Estimates from a network trained on simulations for known or invented materials (not simulated directly)

ML-r2SCAN with HSE06 band edges run on Cr3Si/Ge(110) (remark: this method failed a lab check) finished: Schottky barrier to the conduction band = 0.50 eV